Surrogate-model predictions

Within ML-predicted r²SCAN+rVV10, a film of magnesium aluminate (110) [Fd3̄m] on strontium fluoride (110) [Fm3̄m] is found to have a W_sep of 1.09 J m-2. Pnma AlO2H(100) on Pm-3m SrZrO3(100) was studied in ML-predicted r²SCAN+rVV10, where its W_sep equals 0.93 J m-2. a film of PtGeSe (010) [Pca2₁] on indium phosphide (100) [F4̄3m] was studied in ML-predicted r²SCAN+rVV10, where its W_sep equals 0.84 J m-2. Within ML-predicted r²SCAN+rVV10, a film of beryllium (0001) [P6₃/mmc] on V₃S (110) [I4̄2m] is found to have a W_sep of 3 J m-2. a film of AlInP₂ (100) [P4̄m2] [zincblende (110)] on silver oxide (110) [Pn3̄m] was studied in ML-predicted r²SCAN+rVV10, where its W_sep equals 2.04 J m-2. Within ML-predicted r²SCAN+rVV10, a film of ruthenium diboride (110) [Pmmn] on digallium pentatelluride (101) [I4/m] (remark: this method failed a lab check: work of separation) is found to have a W_sep of 1.28 J m-2. Pm-3m Ni3Si(110) on I4/mmm TiAl3(112) was studied in ML-predicted r²SCAN+rVV10, where its W_sep equals 4.56 J m-2. Within ML-predicted r²SCAN+rVV10, a film of tantalum triselenide (102̄) [P2₁/m] on gold (110) [Fm3̄m] is found to have a W_sep of 0.93 J m-2.